Properties predicted by machine learning for materials that may not exist (not simulated directly):

[ML-r²SCAN+rVV10] amorphous Sr41Si40Zr19 oxynitride with 31% N (remark: a learned potential made the glass): formation energy relative to the pure elements = -2.67 eV atom⁻¹
[ML-r²SCAN+rVV10] amorphous Hf52Se37Nb11 oxide (remark: a learned potential made the glass): formation energy relative to the pure elements = -2.67 eV atom⁻¹
[ML-DFT-r2SCAN] amorphous W72Y28 (remark: a learned potential made the glass): formation energy relative to the pure elements = 0.47 eV atom⁻¹
[ML-r²SCAN+rVV10] amorphous Si0.57Al0.43OxNy (N/(N+O) = 0.85) (remark: a learned potential made the glass): formation energy relative to the pure elements = -1.45 eV atom⁻¹